Machine-learning estimates for materials that may not exist

Within ML-r2SCAN+rVV10 with HSE06 band edges, the nickel vacancy in potassium nickel sulfide KNiS [Pnma] (remark: further charges may be stable) is found to have a transition level ε(0/−) measured from the VBM of 1.10 eV.

Within ML-r2SCAN, Rh dissolved in Ti at 600 K is found to have a ΔG_seg at grain boundaries of -0.51 eV.